Estimated by a model fitted to DFT

Task: estimate the surrogate DFT-r2SCAN result for In(i) diffusion in 3C-SiC in F-43m, No. 216 (triply positive).
Answer: migration barrier 3.37 eV